Machine-learning estimates, not calculations

compound  functional  remark  work of separation [J/m²]
Cu(111) on top of TiAl(110)  ML-estimated r2SCAN+rVV10  -  3.27
Co$_{2}$FeSi(111) on top of CdSiAs$_{2}$(110)  ML-estimated r2SCAN+rVV10  this method failed a lab check: work of separation  2.92
YRh$_{2}$(100) on top of HfN(100)  ML-estimated r2SCAN+rVV10  -  2.81
HfTe$_{3}$(001) on top of MnPt(001)  ML-estimated r2SCAN+rVV10  -  1.96